formula	functional	interfacial energy [J m⁻²]
interface between Ba and GaN(0001)	ML-r²SCAN	0.91
interface between Mg2Y and AlGaN2(0001)	ML-r²SCAN	-0.37
interface between Hf3Rh5 and 3C-SiC(100)	ML-r²SCAN	1.47
interface between V and Ge(100)	ML-r²SCAN	0.36
interface between NbRh and ZnTe(001)	ML-r²SCAN	0.87
HfGe2 on InGaP2(110)	ML-r²SCAN	0.38
interface between Sn and ZnTe(110)	ML-r²SCAN	0.45
Ta3Au on InAlAs2(110)	ML-r²SCAN	0.93
CrB2 on GaN(000-1)	ML-r²SCAN	2.10
ScB2 on 6H-SiC(000-1)	ML-r²SCAN	0.82
interface between Ti3Sb and β-Ga2O3(-201)	ML-r²SCAN	-3.75
Rh2Ge on Ge(110)	ML-r²SCAN	0.37
interface between PdSn and AlGaN2(0001)	ML-r²SCAN	1.70
Rh on F-terminated diamond(001)	ML-r²SCAN	-1.65
interface between Ta and CdTe(001)	ML-r²SCAN	0.72
interface between HfN and c-BN(110)	ML-r²SCAN	3.37